Lu7Ta4Ti2Si8C [Amm2] was studied in ML-r2SCAN meta-GGA, where its shear modulus of elasticity equals 95 GPa.
RaB2Se4 [Cc] was studied in ML-r²SCAN+rVV10, where its shear modulus of elasticity equals 14.3 GPa.
K2Sr6V3In3Se2O23 [C2/c] was studied in ML-DFT (PBEsol), where its shear modulus of elasticity equals 44.0 GPa.
Within ML-r2SCAN meta-GGA, Zr3Cu2Au [P4mm] is found to have a shear modulus of elasticity of 45.5 GPa.
Within ML-r2SCAN meta-GGA, CaAuCo4As4 [P4/mmm] is found to have a shear modulus of elasticity of 43.5 GPa.
Within ML-r²SCAN+U, Co2(CO3)Cl2 [P21/m] is found to have a shear modulus of elasticity of 21.9 GPa.
Y3Sc3Al2Ag4 [P4/mmm] was studied in ML-r2SCAN meta-GGA, where its shear modulus of elasticity equals 33.5 GPa.
LiAl2HgAsSe3 [P2] was studied in ML-r2SCAN meta-GGA, where its shear modulus of elasticity equals 22.4 GPa.